A fitted model's guesses for materials that may not exist (not calculations):

amorphous SiO₂/HfO₂ with a mixed-oxide dipole layer (75% Pm, 25% Pr)
functional: ML-r²SCAN
remark: a learned potential made the glass; this method failed a lab check; the HfO2 is largely crystalline
threshold shift: -0.570 V

amorphous SiO₂/HfO₂ with a mixed-oxide dipole layer (75% Yb, 25% Ge)
functional: ML-r²SCAN
remark: a learned potential made the glass; this method failed a lab check; the HfO2 is largely crystalline
threshold shift: -0.212 V

amorphous SiO₂/HfO₂ with a mixed-oxide dipole layer (75% Sm, 25% Li)
functional: ML-r²SCAN
remark: a learned potential made the glass; this method failed a lab check; the HfO2 is largely crystalline
threshold shift: -0.640 V

amorphous SiO2/HfO2 with an oxide layer of 50% In and 50% W
functional: ML-r²SCAN
remark: a learned potential made the glass; this method failed a lab check; the HfO2 is largely crystalline
threshold shift: -0.205 V

amorphous SiO₂/HfO₂ with a mixed-oxide dipole layer (75% Y, 25% Po)
functional: ML-r²SCAN
remark: a learned potential made the glass; this method failed a lab check; the HfO2 is largely crystalline
threshold shift: -0.684 V

amorphous SiO₂/HfO₂ with a mixed-oxide dipole layer (75% U, 25% Y)
functional: ML-r²SCAN
remark: a learned potential made the glass; this method failed a lab check; the HfO2 is largely crystalline
threshold shift: -0.195 V

amorphous SiO₂/HfO₂ with a mixed-oxide dipole layer (75% Nb, 25% Zr)
functional: ML-r²SCAN
remark: a learned potential made the glass; this method failed a lab check; the HfO2 is largely crystalline
threshold shift: -0.163 V

amorphous SiO2/HfO2 with an oxide layer of 75% V and 25% Pa
functional: ML-r²SCAN
remark: a learned potential made the glass; this method failed a lab check; the HfO2 is largely crystalline
threshold shift: -0.247 V